Surrogate-model predictions

Crystal  Theory  Remark  Ideal work of separation [J m-2]
Zr<sub>2</sub>Ni(101) (I4/mcm) on MgCN<sub>2</sub>(01-12) (R-3m)  estimated r²SCAN+rVV10  this method failed a lab check: work of separation  1.08
Ir<sub>2</sub>P(111) (Fm-3m) on PdCu<sub>3</sub>(111) (Pm-3m)  estimated r²SCAN+rVV10  -  3.15
Cu<sub>2</sub>SnTe<sub>3</sub>(010) (Imm2) on Au(111) (Fm-3m)  estimated r²SCAN+rVV10  -  0.97
TiAl(101) (P4/mmm) on Li(110) (Im-3m)  estimated r²SCAN+rVV10  -  1.8
SrN<sub>2</sub>O<sub>6</sub>(110) (Pa-3) on Cu<sub>2</sub>HgGeS<sub>4</sub>(110) (I-42m)  estimated r²SCAN+rVV10  -  0.33
Ti<sub>5</sub>Si<sub>3</sub>(0001) (P6<sub>3</sub>/mcm) on Tb(10-11) (P6<sub>3</sub>/mmc)  estimated r²SCAN+rVV10  -  2.88
Mo<sub>3</sub>Ge(100) (Pm-3n) on Pt(110) (Fm-3m)  estimated r²SCAN+rVV10  -  5.43
ZrSi(001) (Cmcm) on Cu(110) (Fm-3m)  estimated r²SCAN+rVV10  -  3.34
Re(0001) on TiSi(001) (FeB structure)  estimated r²SCAN+rVV10  this method has passed no lab check, and failed one on pairs that react  4.22
B<sub>13</sub>C<sub>2</sub>(01-12) (R-3m) on VRh<sub>3</sub>(110) (Pm-3m)  estimated r²SCAN+rVV10  -  4.74
MgCu<sub>2</sub>(100) (Fd-3m) on VH<sub>2</sub>(111) (Fm-3m)  estimated r²SCAN+rVV10  -  2.08
baddeleyite-structured HfO<sub>2</sub>(111) with a K(110) overlayer  estimated r²SCAN+rVV10  this method failed a lab check: a work of adhesion's change between two substrates  0.6